formula; space group; method; bulk elastic modulus [GPa]
HfGa4Fe13Si4; P4mm; ML-r2SCAN meta-GGA; 148